SrMg3TiN4 (I41/a), Li on Sr's site by ML-HSE (remark: further charges may be stable) -> charge-state transition level (+1/0) referenced to the VBM 0.10 eV
ZrCu5 on Si(001) by ML-r²SCAN -> areal energy density of the interface 0.41 J/m2
In0.25Ga0.75As0.1875P0.8125/InGaP (In fraction 0.125) on GaAs(110) by ML-HSE06+SOC (remark: this method failed a lab check) -> Ec(In0.125Ga0.875P) - Ec(In0.25Ga0.75As0.1875P0.8125) 0.02 eV
CdAlSbS (R3m, #160) by ML-r2SCAN and r2SCAN+rVV10 -> electronic dielectric constant 7.69
LiSrN (P4/nmm, #129) by ML-r2SCAN+rVV10 -> incompressibility 58 GPa
RbNi2CrO6 (P1, #1) by ML-r2SCAN+U -> predicted electronic band gap 0.62 eV
Fe5Si (P-3m1), (11-21) surface by ML-r²SCAN -> work function Φ 4.07 eV
Au2SiS3 (Cmce) by ML-r2SCAN+rVV10 -> mh* 0.75 m_e